Estimated by a model fitted to DFT

When cubic YMg(100) on cubic YPt₃(100) is calculated with estimated r²SCAN+rVV10, the work of separation W_sep is 4.72 J/m^2. When NaCl-type LaBi(100) on cubic RuSi(100) is calculated with estimated r²SCAN+rVV10 (remark: this method failed a lab check: work of separation), the work of separation W_sep is 2.23 J/m^2. When tetragonal WSi₂(001) on face-centered cubic Au(110) is calculated with estimated r²SCAN+rVV10, the work of separation W_sep is 2.77 J/m^2. When R-3m PtCoO2(0001) on Fm-3m Li2O(111) is calculated with estimated r²SCAN+rVV10 (remark: this method failed a lab check: work of separation), the work of separation W_sep is 1.42 J/m^2.